formula & space group & functional & elastic tensor component C$_{11}$ [GPa] \\
\hline
Ca5 Cu5 Na3 Rb2 Si5 & P4mm & ML-r²SCAN & 63 \\
As3 Mg12 P1 Zn8 & P4/mmm & ML-r²SCAN & 105 \\
LaCu5Bi3 & Cm & ML-r²SCAN & 107 \\
Ge4 In2 La3 & C2/m & ML-r²SCAN & 94 \\
La$_5$Pd$_2$Ga intermetallic & I4/mcm & ML-r²SCAN & 62 \\
La3Bi2Ga3O12 & P1 & ML-r²SCAN & 201 \\
AsPH$_9$C$_{14}$Br & R$\bar{3}$ & ML-r²SCAN+rVV10 & 32 \\
Co1 Ni3 Sc1 Si4 Y1 & Pmmm & ML-r²SCAN & 273 \\